{"formula": "CaGa2O4", "sg": "P21/c", "case": "Li on Ca's site, in the growth that favours it most", "xc": "ML-r2SCAN with HSE06 band edges", "remark": "further charges may be stable", "formation energy with Fermi level in mid gap [eV]": 1.45}
{"formula": "ScTlIn14P16", "sg": "I212121, no. 24", "case": "H_i center", "xc": "an ML model of the study of a defect (r2SCAN+rVV10, against HSE06's band edges)", "remark": "further charges may be stable", "defect's formation energy in mid-gap, under the growth that favours it [eV]": 1.11}
{"formula": "In2O3", "sg": "Pbcn, no. 60", "case": "As_O center, growth conditions giving the lowest defect formation energy", "xc": "ML-r2SCAN with HSE06 band edges", "remark": "further charges may be stable", "formation energy with Fermi level in mid gap [eV]": 1.99}
{"formula": "ZnCd2S2Se", "sg": "Cmc21, no. 36", "case": "V_S center, growth conditions giving the lowest defect formation energy", "xc": "ML-r2SCAN+rVV10 with HSE06 band edges", "remark": "further charges may be stable", "formation energy with Fermi level in mid gap [eV]": 1.39}